Formula, Theory, Remark, Electron barrier [eV]
interface between a-Si₀.₈Ta₀.₂O₁.₂₈N₀.₅₅ and single-layer MoS₂, ML-r2SCAN with hybrid band edges, a learned potential made the glass; this method failed a lab check, 1.78
interface between a-La₀.₈Al₀.₂O₁.₅ and Si₃Ge, ML-r2SCAN with hybrid band edges, a learned potential made the glass; this method failed a lab check, 2.23
interface between a-Hf₀.₇Lu₀.₃O₁.₈₅ and single-layer WS₂, ML-r2SCAN with hybrid band edges, a learned potential made the glass; this method failed a lab check, 2.28
amorphous Be0.9Y0.1O1.05 on monolayer WSe2, ML-r2SCAN with hybrid band edges, a learned potential made the glass; this method failed a lab check, 3.00
interface between a-SiO₀.₄₄N₁.₀₄ and InGaAs₂, "ML-r2SCAN with hybrid band edges, after melting in r2SCAN", this method failed a lab check, 3.39
interface between a-Al₀.₅Er₀.₅O₁.₂₉N₀.₁₄ and GaN, ML-r2SCAN with hybrid band edges, a learned potential made the glass; this method failed a lab check; 4f levels left out, 1.78
interface between a-TaYO₄ and Si, ML-r2SCAN with hybrid band edges, a learned potential made the glass; this method failed a lab check, 1.15
interface between a-Mg₀.₈Hf₀.₂O₁.₂ and GaN, ML-r2SCAN with hybrid band edges, a learned potential made the glass; this method failed a lab check, 1.24
interface between a-N₀.₈Hf₀.₂O₂.₄ and Si, ML-r2SCAN with hybrid band edges, a learned potential made the glass; this method failed a lab check, 1.74
amorphous YLaO3 on Si, "ML-r2SCAN with hybrid band edges, after melting in r2SCAN", this method failed a lab check, 1.73
amorphous Be0.8Al0.2O1.1 on InAlAs2, ML-r2SCAN with hybrid band edges, a learned potential made the glass; this method failed a lab check, 2.75
interface between a-Lu₀.₈Si₀.₂O₁.₃₇N₀.₁₅ and GaN, ML-r2SCAN with hybrid band edges, a learned potential made the glass; this method failed a lab check, 1.81
interface between a-Ge₀.₆Mg₀.₄O₁.₃₇N₀.₁₅ and Si, ML-r2SCAN with hybrid band edges, a learned potential made the glass; this method failed a lab check, 0.55
interface between a-Ga₀.₉Ca₀.₁O₁.₀₅N₀.₂₆ and GaN, ML-r2SCAN with hybrid band edges, a learned potential made the glass; this method failed a lab check, 0.30
amorphous Lu0.6Sr0.4O0.79N0.34 on 4H-SiC, ML-r2SCAN with hybrid band edges, a learned potential made the glass; this method failed a lab check, -0.39
interface between a-Ta₀.₈La₀.₂O₂.₃ and SiGe₃, ML-r2SCAN with hybrid band edges, a learned potential made the glass; this method failed a lab check, 1.55
interface between a-YGaO₃ and InGaAs₂, ML-r2SCAN with hybrid band edges, a learned potential made the glass; this method failed a lab check, 1.87
interface between a-Si₀.₉Sr₀.₁O₁.₉ and single-layer WS₂, ML-r2SCAN with hybrid band edges, a learned potential made the glass; this method failed a lab check, 2.55
interface between a-La₀.₈B₀.₂O₁.₅ and 4H-SiC, ML-r2SCAN with hybrid band edges, a learned potential made the glass; this method failed a lab check, 0.53
amorphous B0.6Lu0.4O1.5 on GaSb, ML-r2SCAN with hybrid band edges, a learned potential made the glass; this method failed a lab check, 3.21
interface between a-B₀.₈Nb₀.₂O₁.₇ and 4H-SiC, ML-r2SCAN with hybrid band edges, a learned potential made the glass; this method failed a lab check, 1.07
interface between a-Nd₀.₇Dy₀.₃O₁.₅ and Si, ML-r2SCAN with hybrid band edges, a learned potential made the glass; this method failed a lab check; 4f levels left out, 1.58
amorphous Al0.8B0.2O0.33N0.78 on 4H-SiC, ML-r2SCAN with hybrid band edges, a learned potential made the glass; this method failed a lab check, 0.71
amorphous Zn0.8Sc0.2O1.1 on GaAs, ML-r2SCAN with hybrid band edges, a learned potential made the glass; this method failed a lab check, -0.02